# ML estimates

Pb4SnTe5(10-17) surface (#166) by an ML model of the study of adsorption in HSE06 (starting from r2SCAN+rVV10's structures) => ΔE_O* (HSE06) 1.9 eV